However they are worded, all statements below give machine-learned estimates of the named method's results, not calculations or measurements. Some random noise has been added.

System: substitutional antimony at the zirconium digermanide (C49)/silicon(100) interface (remark: an idealized interface); functional: ML-DFT-r2SCAN; interfacial segregation energy: -0.8 eV.
According to ML-DFT-r2SCAN, the interface segregation energy (lowest-energy interface site minus semiconductor bulk site) for a single chromium interstitial sitting between the tungsten digermanide (MoSi2 type) film and the silicon(111) surface (remark: an idealized interface) equals -1.1 eV.
The entry for phosphorus on the Si sublattice at the junction of hafnium diboride (AlB2 type) and silicon(100) (remark: an idealized interface) records the ML-DFT-r2SCAN segregation energy (minimum dopant energy over interface sites minus its energy within the semiconductor) as -1.74 eV.
We consider the manganese interstitial in the interfacial region of HfMo2/silicon(100) (remark: an idealized interface), for which the ML-DFT-r2SCAN interface segregation energy (referenced to the dopant inside the semiconductor, negative if the best interface site attracts it) is about -2.2 eV.
Estimated bulk-to-interface segregation energy for an interstitial molybdenum atom at the interface that germanium(110) forms with hafnium monosilicide (remark: an idealized interface) (ML-DFT-r2SCAN): -3.3 eV.
For the segregation energy (negative when the best interface site is more stable than a site inside the semiconductor) of substitutional germanium on the Si site where Pt2Sn3 meets silicon(111) (remark: an idealized interface), ML-DFT-r2SCAN yields -0.6 eV.
With ML-DFT-r2SCAN, the interface segregation energy (lowest-energy interface site minus semiconductor bulk site) for oxygen at an interstitial site at the plane of contact between NbPtSi and silicon(100) (remark: an idealized interface) is -0.3 eV.
With ML-DFT-r2SCAN, the solute segregation energy (energy with the dopant at its preferred interface site less that with it in the semiconductor) for the Ga_Ge substitutional defect located at the germanium(111)/PtGa2 boundary (remark: an idealized interface) is -0.2 eV.
If ML-DFT-r2SCAN is used for thallium on silicon(100) with a single niobium interstitial at the interface (remark: an idealized interface), the resulting interfacial segregation energy (energy at the preferred interface site, taking the semiconductor interior as zero) is -0.9 eV.
The solute segregation energy (energy with the dopant at its preferred interface site less that with it in the semiconductor) that ML-DFT-r2SCAN assigns to an interstitial oxygen atom at an interface site in the hafnium nitride/SiGe(110) stack (remark: an idealized interface) is about -2.45 eV.
System: an interface between indium and silicon(110) containing the ruthenium interstitial (remark: an idealized interface); functional: ML-DFT-r2SCAN; interface segregation energy: about -2.1 eV.
